Surrogate-model predictions

[surrogate r2SCAN+rVV10] P63/mmc Nb2GaC(10-10) on Fm-3m Pd(111): separation work = 3.3 J m⁻²
[surrogate r2SCAN+rVV10] Fe3Si (111) [Fm-3m] on a SrSn (010) [Cmcm] substrate: separation work = 1.6 J m⁻²